Within ML-r2SCAN+rVV10 shifted to the HSE06 gap, Fr4Cs5K5Rb6Br20 [#2] is found to have an absorption coefficient at 589 nm from direct transitions of 0.0 per μm.
AlIn2Sn2RhF12 [#8] was studied in ML-r2SCAN+rVV10 shifted to the HSE06 gap, where its absorption coefficient at 589 nm from direct transitions equals 0.0 per μm.